Within ML-r2SCAN and r2SCAN+rVV10, tetragonal Ca3Al4Cd3InS13 (space group I-4, #82) is found to have a low-frequency dielectric constant of 11.2.

Cs3Ga2RhF9 (space group Pnma) was studied in ML-DFT-r2SCAN, where its low-frequency dielectric constant equals 8.4.

K2CaY2Sn3Te12 (space group P4/nbm) was studied in ML-r2SCAN+rVV10 and PBEsol, where its low-frequency dielectric constant equals 17.7.

trigonal AlInMo10O18 (space group P-3, #147) was studied in ML-r2SCAN+U and HSE06, where its low-frequency dielectric constant equals 14.1.

Within ML-DFT-r2SCAN, triclinic Cs2AlGeF9 (space group P1, #1) is found to have a low-frequency dielectric constant of 5.76.

tetragonal NaNH2 (space group I-4, #82) was studied in ML-DFT-r2SCAN, where its low-frequency dielectric constant equals 5.68.

Within ML-r2SCAN and r2SCAN+rVV10, Ra6Bi2O11 (space group I-4) is found to have a low-frequency dielectric constant of 19.9.

Within ML-DFT-r2SCAN, orthorhombic CsCuMoS4 (space group Amm2, #38) is found to have a low-frequency dielectric constant of 6.53.